Surrogate-model predictions

Within surrogate r2SCAN, the N interstitial in the +1 charge state in monoclinic HfO2 is found to have a long-range migration barrier of 2.44 eV. Within ML-estimated HSE06, a nearest-neighbor pair of O in place of one C atom and F in place of one Si atom in 4H-SiC is found to have a binding energy (positive if they attract) (between neutral defects) of 4.33 eV. A nearest-neighbor pair of Zr at an Al site and Cd replacing an Al atom in alpha-Al2O3 was studied in ML-estimated HSE06 (remark: shallow levels aren't counted), where its ε(-1/-2) − E_V equals 7.72 eV. The B_Zr-Li_i pair in monoclinic ZrO2 was studied in surrogate HSE06 (remark: shallow levels aren't counted), where its -1/-2 charge-state transition energy above the VBM equals 4.83 eV.